Machine-learning estimates, not calculations

At the ML-estimated r2SCAN level, Se_O bound to a nearest-neighbour O vacancy in charge state +2 in polar orthorhombic HfO2 shows a migration enthalpy of 1.87 eV.
According to ML-HSE06, the 1NN complex of the Cl_O substitutional defect with a single Cd atom replacing Zr in monoclinic ZrO2 [P21/c] has an association energy for Cd_Zr(-2) + Cl_O(+1) → Cd_Zr–Cl_O(-1) of 1.4 eV.